Estimated by a model fitted to DFT

rock salt-type CaO(001)–Re(0001) interface by ML-estimated r²SCAN+rVV10 (remark: this method failed a lab check: a work of adhesion's change between two substrates) => work of separation 1.07 J/m²
I4/mmm TiAl3(112) on Fm-3m Pd(100) by ML-estimated r²SCAN+rVV10 => work of separation 4.6 J/m²